# Approximate values from a learned model for known or invented materials (not first-principles results)

77Ta$_2$O$_5$–12.4SiO$_2$–10.6HfO$_2$ glass (mol%) by ML-r2SCAN (remark: a learned potential made the glass) → static dielectric constant 17.1
triclinic RbBF$_4$ (space group P1) by ML-r2SCAN → shear modulus 6.7 GPa
(01-15)-oriented rhombohedral Sn$_3$Nb$_5$ surface (space group R-3m) by ML-r2SCAN → surface energy 1.66 J/m2
Ta$_{0.75}$Hf$_{0.25}$O$_{1.727}$N$_{0.432}$ glass by ML-r2SCAN+rVV10 (remark: a learned potential made the glass) → density 8.66 g/cm³